| formula | space group | case | functional | remark | result |
|---|---|---|---|---|---|
| amorphous (SiO2)0.528(GeO2)0.348(Na2O)0.124 | - | - | ML-r²SCAN+rVV10 | a learned potential made the glass | density 2.9 g/cc |
| carbon (C) | P63/mmc | dilute O_C center | ML-r²SCAN+rVV10 | - | dissolution energy from the elemental solute 3.2 eV |
| Ba2RaSeS9 | P213 | - | ML-r²SCAN+rVV10 | - | estimated band gap 2.3 eV |
| ScV2F11 | Iba2 | - | ML-r²SCAN+U+rVV10 | - | average electron effective mass 8 m_e |
| BaBiO(AsO4) | C2/m | - | ML-HSE06 hybrid DFT | - | estimated band gap 4.4 eV |
| Fdd2 Au2O3(010)/Fm-3m BaS(100) heterojunction | - | - | ML-r²SCAN+rVV10 with HSE06 band edges | - | valence band offset ΔE_v (positive if lower in the substrate) -0.3 eV |
| Cu(001)/Pd2Si(10−11) interface | - | - | ML-r²SCAN+rVV10 | this method failed a lab check | work of separation 2.8 J m-2 |
| amorphous Zr56H44 | - | - | ML-r2SCAN meta-GGA | a learned potential made the glass | formation energy -0.5 eV per atom |
| Mn3Cr9Si12Rh4O48 | P-3m1 | - | ML-r²SCAN+U, with HSE06's ε∞ | - | static dielectric constant ε_0 9 |
| Zn | Fm-3m | dilute Ta solute | ML-r2SCAN meta-GGA | - | dissolution energy from the elemental solute 0.9 eV |
| HfZrSn2O8(110) surface | P-1 | from the bulk band edges | ML-HSE06 hybrid DFT | - | VBM depth below vacuum 8.7 eV |
| CoRuTaO6 | P-421m | (100) surface | ML-r2SCAN meta-GGA | - | surface energy σ 1.3 J m-2 |
| CaPt2GaB | P4mm | - | ML-r2SCAN meta-GGA | - | ρ(300 K) 15 μΩ·cm |
| K3NdAs2S8 | C2/c | - | ML-r²SCAN+rVV10 | - | average electron effective mass 0.9 m_e |
| KIn4Cd3 | P4/mmm | - | ML-r2SCAN meta-GGA | - | ρ(300 K) 21 μΩ·cm |
| Hg0.625Zn0.375S0.8125Te0.1875/Zn0.5625Cd0.1875Mg0.25S0.3125Se0.6875 heterostructure on Zn0.0625Cd0.9375S(001) | - | - | ML-HSE06 + SOC | this method failed a lab check | valence band offset ΔE_v (positive if lower in the second layer) 0.5 eV |
| R-3m RbNdO2(0001) on Im-3m Ta(110), fit 2 | - | - | ML-r²SCAN+rVV10 | this method failed a lab check | work of separation 0.4 J m-2 |
| TiPd4Au2 | C2/m | - | ML-r2SCAN meta-GGA | - | shear modulus of elasticity 56 GPa |
| amorphous Co44La40Ta16 oxide | - | - | ML-r²SCAN with HSE06's shift | a learned potential made the glass; this method failed a lab check | estimated E_Tauc 4.3 eV |
| WY4 | I4/m | - | ML-r2SCAN meta-GGA | - | ρ(300 K) 102 μΩ·cm |
| LaNiSi3 | Cmmm | - | ML-r2SCAN meta-GGA | - | plasma energy 3.8 eV |
| RbKLiTlF6 | P21 | - | ML-r2SCAN meta-GGA | - | bulk modulus 36 GPa |
| GaTaO4 | Pbcn | neutral Ta vacancy, Ta-rich | ML-r2SCAN meta-GGA | - | E_f 16.3 eV |
| TaTi3Co6Cu2 | P21/c | - | ML-r2SCAN meta-GGA | - | estimated band gap 0.0 eV |